Formula, Space group, System, Functional, Remark, Result
Sc2MnAlC, P4/mmm, -, ML-r²SCAN, -, electron-phonon resistivity at 300 K 35 μΩ-cm
chalcopyrite MgSiSb2, -, vanadium-on-magnesium substitution, ML-r2SCAN+rVV10 with HSE06 band edges, further charges may be stable, acceptor ionization energy (0/-) 1.3 eV
a-SiZrOx (Si:Zr = 60:40), -, -, ML-r2SCAN with HSE06's shift, a learned potential made the glass; this method failed a lab check, estimated Tauc-plot optical bandgap 5.7 eV
tetragonal Cu2SnPbSe4, "I-42m, No. 121", -, ML-r²SCAN, -, ε(0) 25
Pd4Te3Cl4, P1, -, ML-r2SCAN+rVV10, -, bulk modulus K 28 GPa
rhombohedral Lu2(CN2)3, "R-3c, No. 167", temperature: 300, ML-r²SCAN, -, mean κ_lat at 300 K with no phonon–isotope scattering (r2SCAN phonon BTE) 3 W/mK
two-layer BaTiSe3, -, -, ML-r2SCAN+rVV10, this method failed a lab check, work of separation W_sep 0.33 J/m^2
F-43m ZnTe(110) on P63/mmc InGaO3(0001), -, -, ML-r2SCAN+rVV10, this method failed a lab check, W_sep 0.5 J/m^2
Hg0.125Zn0.4375Cd0.4375S0.4375Te0.5625/GaSb on InP(001), -, -, ML-HSE06+SOC, this method failed a lab check, valence band offset Ev(Hg0.125Zn0.4375Cd0.4375S0.4375Te0.5625) − Ev(GaSb) -1.1 eV
"Ga0.6875Al0.3125P/In0.4375Al0.25Ga0.3125As0.4375P0.5625 heterojunction, strained to GaAs (001)", -, -, ML-HSE06+SOC, this method failed a lab check, conduction band offset Ec(In0.4375Al0.25Ga0.3125As0.4375P0.5625) − Ec(Al0.3125Ga0.6875P) 0.2 eV
monoclinic LiMgAlSe3, "P21, No. 4", V_Mg, ML-r2SCAN+rVV10 with HSE06 band edges, further charges may be stable, acceptor ionization energy (0/-) 1.4 eV
Si4Pt5, I4/mmm, (211) surface, ML-r²SCAN, -, E_vac − EF 4.9 eV
Si/Si0.8125Ge0.125Sn0.0625 on Si(110), -, -, ML-HSE06+SOC, this method failed a lab check, conduction band offset Ec(Si0.8125Ge0.125Sn0.0625) − Ec(Si) -0.1 eV
monoclinic ZnGe2P2, "C2, No. 5", -, ML-r2SCAN+rVV10, -, average electron effective mass 0.3 m_0
triclinic YHoBi6O12, "P-1, No. 2", -, ML-r²SCAN, -, formation energy from the elements -1.9 eV/atom
4H-SiC covered by a-Sm0.6Zr0.4O1.03N0.44, -, -, ML-r2SCAN with hybrid band edges, a learned potential made the glass; this method failed a lab check; 4f levels left out, electron tunneling barrier -0.2 eV
rhombohedral Cs2O (0001) on orthorhombic Si2CN4 (100), -, -, ML-r2SCAN+rVV10, this method failed a lab check, W_sep 0.4 J/m^2
"Pmn21 Ag3AsS4(110) on Fm-3m Cu(111), fit 4", -, -, ML-r2SCAN+rVV10, this method failed a lab check, W_sep 1.5 J/m^2
BaAl2S4, P63, -, ML-r²SCAN, -, ion-clamped dielectric constant 4.3
monoclinic Pb2NbO2(SeO3)2Cl, "P21, No. 4", "S_Cl, under the most favorable growth conditions for the defect", ML-r2SCAN with HSE06 band edges, further charges may be stable, defect formation energy at mid-gap 4.0 eV
Ba0.5Sr0.5TiO3/Ba0.5Pb0.5Zr0.75Ti0.25O3 on SrTiO3(001), -, -, an ML model of a dielectric-dependent hybrid+SOC, this method failed a lab check, conduction band offset Ec(Ba0.5Pb0.5Zr0.75Ti0.25O3) − Ec(Ba0.5Sr0.5TiO3) 0.6 eV
AgMg2AlTe4, P1, "Ge on Te's site, in the growth that favours it most", ML-r2SCAN+rVV10 with HSE06 band edges, further charges may be stable, defect formation energy at mid-gap 2.4 eV
monoclinic VTa3N6, "P21/m, No. 11", (3 0 -1) slab, ML-r²SCAN, -, E_vac − EF 4.9 eV
"a-Si-Ca-O-N (cation ratio Si:Ca = 93:7, N/(N+O) = 0.12)", -, -, ML-HSE, a learned potential made the glass, estimated band gap Eg including band-tail states 4.9 eV
NaSr3SbO6, R-3c, -, ML-r²SCAN, -, hole eff. mass 4 m_0
tetragonal CaRh4Si2, "P42/mnm, No. 136", (2 1 1) slab, ML-r²SCAN, -, surface energy σ 1.7 J/m^2
monoclinic Ca2CrSbO6, "P21/m, No. 11", -, ML-HSE, -, ion-clamped dielectric constant 4.1
GaS, P-6m2, "Ga vacancy, in the growth that favours it most", ML-r2SCAN+rVV10 with HSE06 band edges, further charges may be stable, defect formation energy at mid-gap 1.9 eV
tetragonal Zn3P2 (001) on tetragonal La2O2Te (102), -, -, ML-r2SCAN+rVV10 with HSE06 band edges, -, valence band offset Ev(Zn3P2) − Ev(La2O2Te) 1.1 eV
AlGaAs2 covered by a-Si0.6Be0.4O1.6, -, -, ML-r2SCAN with hybrid band edges, a learned potential made the glass; this method failed a lab check, electron tunneling barrier 2.8 eV
SiGe (100) covered by GdB6, -, -, ML-r²SCAN, -, interface energy 1.2 J/m^2
Bi4GePt5O18, Pm, -, ML-r²SCAN, -, formation energy from the elements -1.0 eV/atom